Machine-learned estimates follow: all values approximate what the named method would give, and none is a calculation or measurement. Some random noise has been added.

The ML-estimated HSE06 hybrid DFT number for the total binding energy (energy released on assembling the neutral cluster from isolated neutral defects) of a vacancy whose nearest neighbours include two Sb and two Mg in diamond cubic Si (Fd-3m) is about 6.9 eV.
Method: ML-estimated HSE06 hybrid DFT; property: binding energy Eb (neutral defects, positive = bound); structure: the indium–sulfur complex (In_Ge–S_Si) in zinc-blende SiGe (an ordered alloy); value: about 2.1 eV.
Within ML-estimated HSE06 hybrid DFT, the E_bind for neutral pair from neutral constituents (isolated defects minus complex) for hafnium incorporated on the germanium sublattice next to phosphorus incorporated on the silicon sublattice in zinc-blende Si0.5Ge0.5 (an ordered alloy) comes to about 1.4 eV.
Estimated total association energy (energy released when the vacancy and all dopants come together, all species neutral) for the Ge2Se2V complex in diamond cubic Si (ML-estimated HSE06 hybrid DFT): 6.3 eV.
